# Approximate values from a learned model for possibly hypothetical materials (not simulated directly)

crystal; symmetry; theory; vibrational contribution to the free energy at 50 K [meV/atom]
monoclinic CdMg₂S₃; Cc; ML-r²SCAN; 41
monoclinic PH₄Co(HCO₂)I₂; C2/c; ML-r²SCAN+U+rVV10; 162
Ca5MgSi3As8; I-42d; ML-r²SCAN; 34
rhombohedral Ti₈CO₃; R3m; ML-r²SCAN; 62
monoclinic InNb₃O₉; P2₁; ML-r²SCAN; 68
hexagonal Ti₆H₆N₉Na₃O₃; P6̄2c; ML-r²SCAN+rVV10; 128
orthorhombic RbEuBr₃; Pnma; ML-r²SCAN+rVV10; 12
triclinic Ca₂Ta₂BiAsO₁₁; P1̄; ML-r²SCAN; 66
Cu2InGaS4; I-4; ML-r²SCAN; 37
Ga2Ni8Ag6O21; P-4; ML-r²SCAN+U; 67
cubic La₃Hf₃Sc₉Ti; Pm3̄m; ML-r²SCAN; 23
NdTaO4; Cm; ML-r²SCAN; 64
triclinic NaAgH₂C₄O₈; P1; ML-r²SCAN+rVV10; 134
NaSbS3; Pnma; ML-r²SCAN+U; 33
tetragonal WO(AsO₄); P4/ncc; ML-r²SCAN+U; 77
tetragonal BiCl₄; I4₁/amd; ML-r²SCAN+rVV10; 23
monoclinic Ca₂DyAg₅S₆; C2/m; ML-r²SCAN; 27
Rb2Na6Ge6SeS9; P-1; ML-r²SCAN; 30
MgPtAu; Pmm2; ML-r²SCAN; 26
monoclinic GaVSbO₆; C2/c; ML-r²SCAN+U; 75
trigonal Mn₂Si₈GeW₈; P3̄m1; ML-r²SCAN; 45
orthorhombic samarium orthoferrite (SmFeO₃); Pnma; ML-r²SCAN+U; 60
tetragonal Sc₂IrIn₈; P4/mmm; ML-r²SCAN; 21
orthorhombic dicalcium manganate (Ca₂MnO₄); Cmmm; ML-r²SCAN+U; 67
monoclinic Sn₃Hg₂Bi₆Sb₄S₂₀; P2₁; ML-r²SCAN+rVV10; 28
Na2Li4LaDyAs4; P1; ML-r²SCAN; 36
Ba4GeCl4; C2/m; ML-r²SCAN+rVV10; 18
CuGeIr4O11; F222; ML-r²SCAN; 74
hexagonal Ba₄Sr₈Pd₃O₁₈; P6̄2m; ML-r²SCAN; 50
LiRuAs2O7; C2; ML-r²SCAN+U; 75
monoclinic zinc orthotitanate (Zn₂TiO₄); C2/m; ML-r²SCAN+U; 63
monoclinic La₄CoCu₃; Pm; ML-r²SCAN; 17